Surrogate-model predictions

crystal & symmetry & system & theory & migration barrier [eV] \\
\hline
TaC & Fm-3m & P migration by the vacancy mechanism, rock-salt, on Ta's site, paired with a vacancy of Ta & estimated r2SCAN & 4.46 \\
Cu & Fm-3m & N migration by the vacancy mechanism, fcc, on Cu's site, paired with a vacancy of Cu & surrogate r2SCAN & 0.99 \\